Properties predicted by machine learning

crystal & space group & system & theory & remark & result \\
\hline
Ca₂Ni₃AuGa₄ & P4̄m2, tetragonal & - & ML-r2SCAN & - & plasma frequency 4.83 eV \\
Sr₀.₅Ca₀.₅SnO₃/SrHf₀.₇₅Sn₀.₂₅O₃ interface on a (001) LaScO₃ substrate & - & - & an ML model of a dielectric-dependent hybrid + SOC & this method failed a lab check & hole barrier from the first layer into the second -0.07 eV \\
AgHfIr₂ & P4/mmm, tetragonal & - & ML-r2SCAN & - & plasma frequency 5.03 eV \\
AgScV₂O₇ & C2, monoclinic & - & ML-HSE06 & - & formation energy -2.44 eV per atom \\
interface between BaSi₆ and 6H-SiC(0001) & - & - & ML-r²SCAN with HSE06 band edges & this method failed a lab check & electron barrier 0.64 eV \\
crystalline Re₃Ni in contact with a-HfO₂, interfacial oxygen 7 nm⁻² & - & - & ML-r2SCAN & a learned potential made the glass & unrelaxed work of separation 2.08 J/m² \\
La3Y3ZrAgO2 & Pm & - & ML-r²SCAN+rVV10 & - & shear modulus 35.4 GPa \\
Cs₃BaBi₄O₁₂ & Im3̄m, cubic & - & ML-r²SCAN+rVV10 & - & shear modulus 82 GPa \\
V3(PO4)2 & P21/c & - & ML-HSE06 & without LO-TO splitting & highest zone-center phonon frequency 1164 cm⁻¹ \\
Ti6Si2P & P-421m & - & ML-PBEsol & - & resistivity at 300 K 58 μΩ cm \\
Ni3Fe2 & R-3m & (0001) surface & ML-RPBE & - & adsorption energy of COOH by RPBE -0.52 eV \\
Cu₃Co₂Pd₄Sn₃ & C2, monoclinic & - & ML-LDA & - & shear modulus 46.8 GPa \\